Neural-network predictions (not first-principles results)

Within ML-r2SCAN, tetragonal Ti₃NbMn₂ (P4/nbm) is found to have an absorption of a small sphere in water (700 to 1350 nm) of 4.56 μm²/μm³.

monoclinic La₃Sc₁₅Co₈Rh₄ (C2) was studied in ML-r2SCAN, where its absorption of a small sphere in water (700 to 1350 nm) equals 4.69 μm²/μm³.

Within ML-r2SCAN, BaAu6Al4 (P-6m2) is found to have an absorption of a small sphere in water (700 to 1350 nm) of 3.53 μm²/μm³.

Within ML-r2SCAN+rVV10, rhombohedral MgAl₄S₃ (R3̄m) is found to have an absorption of a small sphere in water (700 to 1350 nm) of 4.94 μm²/μm³.

hexagonal Sc₂Rh₁₂Ge₇ (P6̄) was studied in ML-r2SCAN, where its absorption of a small sphere in water (700 to 1350 nm) equals 4.21 μm²/μm³.

orthorhombic YRhAl₃ (Pnma) was studied in ML-r2SCAN, where its absorption of a small sphere in water (700 to 1350 nm) equals 5.90 μm²/μm³.

Within ML-r2SCAN, monoclinic NiAu₂ (C2/m) is found to have an absorption of a small sphere in water (700 to 1350 nm) of 4.25 μm²/μm³.

Pd2Ni2Zn (C2/c) was studied in ML-r2SCAN, where its absorption of a small sphere in water (700 to 1350 nm) equals 3.93 μm²/μm³.

hexagonal Sc₂Pd₁₂P₇ (P6̄) was studied in ML-r2SCAN, where its absorption of a small sphere in water (700 to 1350 nm) equals 5.72 μm²/μm³.

Within ML-r2SCAN, tetragonal TbNi₂Si₂ (I4/mmm) is found to have an absorption of a small sphere in water (700 to 1350 nm) of 7.34 μm²/μm³.

TbPtCdIn4 (Cmcm) was studied in ML-r2SCAN, where its absorption of a small sphere in water (700 to 1350 nm) equals 4.12 μm²/μm³.

rhombohedral CuPuCS (R3̄m) was studied in ML-r2SCAN, where its absorption of a small sphere in water (700 to 1350 nm) equals 8.38 μm²/μm³.

Within ML-r2SCAN, orthorhombic Ca₆Au₂Ga (Fmmm) is found to have an absorption of a small sphere in water (700 to 1350 nm) of 4.94 μm²/μm³.

Zr3Mg3Ir2Cu (P-62m) was studied in ML-r2SCAN, where its absorption of a small sphere in water (700 to 1350 nm) equals 4.55 μm²/μm³.

tetragonal Sm₂BaGe₂ (P4/mbm) was studied in ML-r2SCAN, where its absorption of a small sphere in water (700 to 1350 nm) equals 4.98 μm²/μm³.

BaAgSi2 (Cmcm) was studied in ML-r2SCAN, where its absorption of a small sphere in water (700 to 1350 nm) equals 7.80 μm²/μm³.